A fitted model's guesses for materials that may not exist (not first-principles results):

1. Bi2CuSbO6 (space group No. 14), holmium on the copper site, in the growth environment that most promotes this defect: ML-r²SCAN with HSE06 band edges (remark: further charges may be stable) defect formation energy at the valence band maximum (q = -1) 5.41 eV
2. BaPd$_{2}$Sn$_{3}$ (space group #63): ML-r²SCAN interband ε$_{2}$ at 2 eV 18.9
3. Y$_{2}$Ni$_{3}$AlHf$_{4}$ (space group #115): ML-r²SCAN transverse wave speed c$_{T}$ 2.03 km s⁻¹
4. LiScBr$_{5}$ (space group #15): ML-r²SCAN+U shifted to the HSE06 gap maximum theoretical PV efficiency for a 0.5-micrometer-thick absorber (direct absorption only) 15.5 %